About these data: all values are estimated by a machine-learned model of the named method and are neither calculated nor measured. Some random noise has been added.

With the estimated r2SCAN+rVV10 functional, the relaxed film-substrate work of separation for Co(0001) on Al-ended V2AlC(0001) (211 MAX structure) with O at a dose of 8.0e14 cm^-2 trapped beneath the film (remark: this method has passed no lab check, and failed one on pairs that react) works out to 1.9 J/m2.
The estimated r2SCAN prediction for the energy of segregation (dopant at the optimal interface site minus dopant in the semiconductor) of an interstitial Pt atom at the buried interface of ZrGe-covered Ge(001) (remark: an idealized interface) is -2.6 eV.
The estimated r2SCAN segregation energy (best interface site versus semiconductor bulk, negative values favour pile-up) for interstitial N at the interface of SiGe(110) with an overlayer of Sb (remark: an idealized interface) is -1.5 eV.
Estimated HSE06 puts the pair dissociation energy (energy needed to split the neutral pair into isolated neutral defects) for a complex of a single Be atom replacing La and one Bi atom in place of a host O atom at nearest-neighbour separation in La2O3 (P-3m1) at about 2.9 eV.
Within the estimated r2SCAN+rVV10 approximation, the impurity-modified work of separation for the Co(0001)/rock salt-type LiF(001) stack with a sheet density of 7.9e14 Si atoms per cm² between the layers (remark: this method failed a lab check: a work of adhesion's change between two substrates) takes the value 0.48 J/m2.
Turning to a vacancy with three Ga on neighbouring lattice sites in silicon, the estimated HSE06 overall cluster binding energy (all species neutral, positive when more stable than the fully separated parts) amounts to 4.0 eV.
Going by estimated HSE06, the neutral-pair binding energy for Re substituting for Zr with the Zr vacancy as its nearest neighbour in HfZrO4 should be 2.7 eV.
The binding energy for SiGe with interstitial N sitting right next to Ni at a site normally held by Ge (remark: all defects neutral), according to estimated HSE06, is about 1.5 eV.
Estimated HSE06 | Ta on the Cu sublattice next to an interstitial S atom in Cu2O | association energy (energy released on pairing, with all species neutral) | 3.9 eV
Result for Ru at an interstitial site directly beside the Ti interstitial in Si2N2O (remark: all defects neutral), estimated HSE06 level, pair binding energy: 3.1 eV.
The pairing energy (isolated neutral defects minus neutral pair, positive if bound) for the C-on-O substitution immediately neighbouring substitutional Bi on the O site in La2O3, according to estimated HSE06, is 1.6 eV.
Here the separation energy per unit area (after relaxation, impurity kept on the side that minimizes the energy) for W(110) in contact with rock salt-type TiN(110) across an interface containing 5.9 atoms/nm² of O (remark: this method has passed no lab check, and failed one on pairs that react) is given by estimated r2SCAN+rVV10 as 1.66 J/m².
Turning to the Li-on-W substitution next to the Cl adatom in monolayer WSe2, the estimated HSE06 pair binding energy (neutral charge states, negative if unbound) amounts to about 1.65 eV.
For the bulk-to-interface segregation energy of amorphous Al0.6Si0.4O1.7 on Si(001) with one Ru atom in an interstitial position at the interface (remark: an idealized interface; a learned potential made the glass), estimated r2SCAN yields -0.2 eV.
Estimated r2SCAN segregation energy (best interface site versus semiconductor bulk, negative values favour pile-up) for an interface between YGe and SiGe(001) containing a substitutional Mg atom (remark: an idealized interface): -1.01 eV.
